Surrogate-model predictions

tetragonal MoSi2(001)/cubic BaNbO3(100) stack / ML-predicted r2SCAN+rVV10 / work of separation 1.8 J/m²